# Learned estimates of DFT results for materials that may not exist

We ran an ML model of a dielectric-dependent hybrid + spin-orbit coupling on β-Al0.25Ga1.75O3/β-Al1.25In0.25Ga0.5O3 on β-Al0.5Ga1.5O3(001) (remark: this method failed a lab check) and found that its valence band offset of the first layer with respect to the second layer is 0.19 eV.
When Ba25Ni12Sn2Pt2 (C2/m) is calculated with ML-r2SCAN, the ħω_p is 1.35 eV.